# Neural-network predictions for known or invented materials

With ML-r2SCAN+rVV10, averaged at 300 K, we obtain for monoclinic La5O2NS4 (C2/m) a mean hole effective mass m_h* of 2.41 m0. Calculations on C on O's site in BaO2 (I4/mmm) with ML-r2SCAN with HSE06 band edges (remark: further charges may be stable) yield a (0/−1) acceptor level above the valence band of 3.60 eV. With ML-r2SCAN on a learned potential's paths, we obtain for oxygen diffusion via vacancies in rhombohedral yttrium indium oxide Y3InO6 (R-3) (ion charge: -2, path: the easiest) a diffusion barrier of 0.96 eV. Calculations on P4/mmm NbIr(101) on top of C2/c YNbO4(010) with ML-r2SCAN+rVV10 with HSE06 band edges (remark: this method failed a lab check) yield a Φ_Bn of 0.78 eV. Calculations on Ba2GaO6 (Fm-3m) with ML-DFT-r2SCAN yield a shear elastic modulus of 28.9 GPa. Calculations on non-crystalline As38Sb23Si22Ge17 with ML-r2SCAN+D3 (remark: a learned potential made the glass) yield an energy of formation of -0.05 eV per atom. Calculations on the Ge/In0.8125Al0.0625Ga0.125P heterojunction grown on Si(001) with ML-HSE06+SOC (remark: this method failed a lab check) yield a VBM of the first layer relative to the second layer of 0.93 eV. Calculations on a neutral missing tungsten atom in rhombohedral aluminum tungsten oxide Al31WO48 (R3) (W-rich) with ML-DFT-r2SCAN yield an energy of formation of 0.93 eV. Calculations on orthorhombic potassium sodium lutetium oxide KNa2LuO3(100) surface (Pnma) (from the bulk band edges) with ML-r2SCAN+U yield an IP of 2.83 eV. Calculations on the (001) facet of tetragonal Ti16MgAl47 intermetallic (I4/mmm) with ML-DFT-r2SCAN yield a surface formation energy of 1.70 J/m^2. With ML-r2SCAN+rVV10 with HSE06 band edges, we obtain for P6_3/m LaBr3(10-11)/P4/nmm LaCuOSe(100) a VBM of the film relative to the substrate of -2.71 eV. With ML-DFT-r2SCAN, we obtain for triclinic strontium aluminum nitride Sr3Al3N5 (P-1) (at 300 K) a lattice thermal conductivity without isotope scattering of 5.5 W m-1 K-1. With ML-DFT-r2SCAN, we obtain for non-crystalline Si0.93H0.07 (2.199 g/cc) (remark: a learned potential made the glass) a zero-frequency dielectric constant of 15.4. Calculations on rhombohedral lithium palladium sulfide Li3Pd3S2(0001) surface (R3m) with ML-DFT-r2SCAN yield a DFT-r2SCAN adsorption energy of atomic chlorine of -1.35 eV. With ML-DFT-HSE06, we obtain for lanthanum substituting for zirconium in rhombohedral ZrNCl (R-3m) (remark: further charges may be stable) a (0/−1) acceptor level above the valence band of 0.29 eV. Calculations on Zn and Ge on each other's sites in LaZn2Ge2 (I4/mmm) (charge: 0) with ML-DFT-r2SCAN yield an E_f (close antisite pair) of 0.74 eV. Calculations on Pmmn CuTe(001) on a P4_2/nmc Zn3P2(001) substrate with ML-r2SCAN+rVV10 (remark: this method failed a lab check) yield a separation work of 0.46 J/m^2. With ML-r2SCAN+rVV10, we obtain for orthorhombic Zr8Mn3Co3Te10As8(110) surface (Pmn2_1) a work function Φ of 4.60 eV. Calculations on tetragonal ZrTi2Ge3S3 (P4/nmm) with ML-DFT-PBEsol yield a shear elastic modulus of 83 GPa. With ML-r2SCAN+rVV10, we obtain for monoclinic Ba16GeO17 (P2_1/m) (remark: without LO-TO splitting) a top zone-centre optical mode of 497 cm^-1. With ML-HSE06+SOC, we obtain for the CdSeTe (Te fraction 0.3125)/Zn0.5Cd0.5S0.1875Se0.375Te0.4375 heterojunction grown on AlAs0.25Sb0.75(001) (remark: this method failed a lab check) a VBM of the first layer relative to the second layer of 0.07 eV. With ML-r2SCAN+rVV10, we obtain for rhombohedral potassium tungsten silicide KW3Si3 (R-3) a ΔE_f of 0.00 eV per atom. With ML-r2SCAN+rVV10, we obtain for non-crystalline Al0.76Ba0.16La0.08O0.57N0.57 (remark: a learned potential made the glass) a formation energy E_f of -2.26 eV per atom. Calculations on 2L-VBr2 with ML-r2SCAN+rVV10 (remark: this method failed a lab check) yield an interfacial work of separation of 0.205 J/m^2. With ML-r2SCAN+rVV10, we obtain for orthorhombic CaZnOTe (Cmcm) a ΔE_f of -1.81 eV per atom. With ML-DFT-HSE06, we obtain for monoclinic strontium ytterbium molybdenum oxide Sr2YbMoO6 (P2_1/c) a high-frequency dielectric constant ε_∞ of 4.81. With ML-r2SCAN+rVV10, we obtain for I4/m Nb5Te4(100) on a P6_3/mmc WSe2(0001) substrate (remark: this method failed a lab check) a separation work of 0.18 J/m^2. With ML-DFT-r2SCAN, we obtain for monoclinic sodium lithium plutonium sulfide Na3LiPu2S6(31-2) surface (C2/m) a surface formation energy of 0.41 J/m^2. With ML-DFT-r2SCAN, we obtain for hexagonal tantalum gold carbide Ta4AuC2(20-21) surface (P6_3/mmc) a work function Φ of 4.15 eV. With ML-r2SCAN+rVV10, we obtain for non-crystalline Y46Sb27Te16Se11 (remark: a learned potential made the glass) a Young modulus of 51.8 GPa. Calculations on monoclinic C10H12BN3O2 (Pc) with ML-r2SCAN+rVV10 yield a ΔE_f of -0.26 eV per atom. Calculations on cubic nickel gallium boride Ni4Ga3B(110) surface (Im-3m) with an ML model of the study of adsorption in HSE06+D4 (starting from r2SCAN's structures) yield an E_ads of H2O (HSE06+D4) of -0.53 eV.